At the ML-r²SCAN+rVV10 level, amorphous Ti69Hf19H12 at 2.221 g/cm³ (remark: a learned potential made the glass) shows a Young's modulus (Y) of 94 GPa.

According to ML-r²SCAN+rVV10, amorphous titanium phosphorus germanium oxide (Ti0.55P0.38Ge0.07O2.19) (remark: a learned potential made the glass) has a Young's modulus (Y) of 74 GPa.

According to ML-r²SCAN, Nb-Zr-B metallic glass (31 at.% Zr and 12 at.% B, balance Nb) (remark: a learned potential made the glass; the modulus is about 15% above a fully relaxed glass's) has a Young's modulus (Y) of 96 GPa.

At the ML-r²SCAN level, Co-B-C metallic glass (20 at.% B and 4 at.% C, balance Co) (remark: a learned potential made the glass; the modulus is about 15% above a fully relaxed glass's) shows a Young's modulus (Y) of 182 GPa.

According to ML-r²SCAN+rVV10, a-Al-Ag-Se-Te (28 at.% Ag, 13 at.% Se and 11 at.% Te, balance Al) (remark: a learned potential made the glass) has a Young's modulus (Y) of 63 GPa.

At the ML-r²SCAN+rVV10 level, a-Ge-Te-Sb-Se (25 at.% Te, 24 at.% Sb and 24 at.% Se, balance Ge) (remark: a learned potential made the glass) shows a Young's modulus (Y) of 25.4 GPa.

According to ML-r²SCAN+rVV10, a-LaSiON (25.3 at.% La, 16.2 at.% Si, 34.5 at.% O and 24 at.% N) (remark: a learned potential made the glass) has a Young's modulus (Y) of 90 GPa.

At the ML-r²SCAN+rVV10 level, amorphous niobium tantalum barium oxide (Nb0.51Ta0.44Ba0.05O2.425) (remark: a learned potential made the glass) shows a Young's modulus (Y) of 73 GPa.

At the ML-r²SCAN+rVV10 level, amorphous tin aluminum germanium oxide (Sn0.45Al0.38Ge0.17O1.81) (remark: a learned potential made the glass) shows a Young's modulus (Y) of 133 GPa.

At the ML-r²SCAN+rVV10 level, amorphous Sb4Te82S14 (remark: a learned potential made the glass) shows a Young's modulus (Y) of 18.9 GPa.

At the ML-r²SCAN+rVV10 level, a-SiLaON (26.1 at.% Si, 10.7 at.% La, 53.1 at.% O and 10.1 at.% N) (remark: a learned potential made the glass) shows a Young's modulus (Y) of 86 GPa.

According to ML-r²SCAN+rVV10, a-S-As-Si-Te (29 at.% As, 22 at.% Si and 5 at.% Te, balance S) (remark: a learned potential made the glass) has a Young's modulus (Y) of 15.6 GPa.

According to ML-r²SCAN+rVV10, amorphous Zr64Hf36 oxynitride with 14% N (remark: a learned potential made the glass) has a Young's modulus (Y) of 148 GPa.

According to ML-r²SCAN, Zr-W-Hf metallic glass (27 at.% W and 10 at.% Hf, balance Zr) (remark: a learned potential made the glass; the modulus is about 15% above a fully relaxed glass's) has a Young's modulus (Y) of 82 GPa.

According to ML-r²SCAN+rVV10, a-In-La-Al-O (cation ratio In:La:Al = 71:16:13) (remark: a learned potential made the glass) has a Young's modulus (Y) of 102 GPa.

According to ML-r²SCAN+rVV10, a-PHfInON (15.4 at.% P, 11 at.% Hf, 7 at.% In, 58 at.% O and 8.7 at.% N) (remark: a learned potential made the glass) has a Young's modulus (Y) of 91 GPa.